Estimates, from a fitted model

Columns: ML-estimated electron affinity [eV]; ML-estimated enthalpy of formation from the elements [eV/at.]; ML-estimated E_g [eV]; ML-estimated linear thermal expansion coefficient [10⁻⁶/K]; ML-estimated polycrystalline bulk modulus [GPa]
Eu₂KOI₃N₂: 3.55 -1.6 1.49 23.0 28.4
AgCl₀.₈Br₀.₂: 4.15 -0.62 2.91 32.4 43.1
SnCu₂BaO₄: 2.82 -1.7 1.91 10.5 80
RbI₀.₂Cl₀.₈: 0.63 -2.1 7.04 38.9 15.1
MgNaK₃Sb₂: 1.76 -0.54 1.22 29.5 16.1
tetragonal AlMg₂AgS₄ (I4̄2m, tetragonal): 3.61 -1.3 3.47 5.6 65
Zn₅Be₂S₇: 3.02 -1.1 4.17 7.6 84
Ga2CuCN4: 3.54 -0.17 2.60 8.2 111
NbInCuO3: 3.58 -1.8 1.06 10.3 99
Li₀.₅Zn₀.₉₁Ge₁.₀₉Ga₀.₅N₃: 3.44 -0.47 3.12 6.2 151
Li₂CsSb: 1.69 -0.64 1.40 27.9 16.5
Cd3N2: 4.16 0.25 0.41 14.0 112
europium(III) bromide (EuBr₃): 5.03 -2.0 2.45 23.7 23.8
ScBiSrS₄: 3.34 -1.6 1.57 14.8 58
In₅Eu₆P₉: 3.45 -1.0 0.55 11.4 56
Pb₂Zn₂KBr₉: 3.26 -1.2 3.57 28.6 15.1